Properties predicted by machine learning for real and hypothetical materials (not calculations)

[an ML model of a learned potential] amorphous Al52Ta28Th20 oxide: density = 5.31 g/cm³
[ML-r²SCAN+rVV10] amorphous Y0.69Se0.18Nb0.13 (remark: a learned potential made the glass): formation energy = -0.50 eV/atom
[ML-DFT (r2SCAN)] Ca5Ge2P6 (No. 55) (remark: without LO-TO splitting): highest zone-center phonon frequency = 375 cm-1
[ML-evGW0] VNaP2Se6 (No. 148): estimated band gap = 1.66 eV
[ML-r²SCAN+rVV10 with HSE06 band edges] tetragonal BaTiO3 (110)/orthorhombic Gd3GaO6 (110) heterointerface (remark: 4f levels left out): valence offset (film less substrate) = -0.17 eV
[ML-DFT (r2SCAN)] amorphous SiO2–HfO2 dielectric stack incorporating a layer of Ba–Th–O with cation fractions of 50% Ba and 50% Th (remark: a learned potential made the glass; this method failed a lab check; the HfO2 is largely crystalline): threshold shift = -0.938 V
[ML-r²SCAN+rVV10 with HSE06 band edges] BaWO4 (001) with a RuAl (110) overlayer: electron barrier = 1.97 eV
[ML-DFT (r2SCAN)] intermetallic MnSn6 (No. 63): mean linear thermal expansion at 300 K = 20.4 ppm/K